Crystal	Space group	Case	Method	Remark	Result
Ni2O3	R-3c	(11-23) surface	ML-r2SCAN+U	-	surface energy σ 1.57 J m⁻²
melilite-type Ba2MgGe2O7	-	titanium on the magnesium site, optimal growth conditions for forming the defect	ML-r2SCAN with HSE06 band edges	further charges may be stable	energy of defect formation with the Fermi level at the gap centre -0.88 eV